Estimates, from a fitted model

Each compound, then its ML-estimated thermal conductivity λ [W/(m K)]
Gd2.88Pb0.12Fe5O12: 4.0
FeSe3: 2.6
Ho2Er2Lu2Si6O21: 3.9
Ba3Al4Sb6: 1.9
SmSbO4: 5.2
LuBr3: 1.5
K0.3Cs0.7YZnTe3: 0.8
NaCaF3: 3.7
PtBr4: 1.4
PdPb0.705Sr0.235O2: 2.2
NaSi0.8Ge0.2 (C2/c): 1.3
SnPt2Se4: 2.6
CaInAs: 2.2
FeB6PbO11: 3.7
LiCa2Ti3BrO11: 1.4
InSb0.72P0.28: 5.0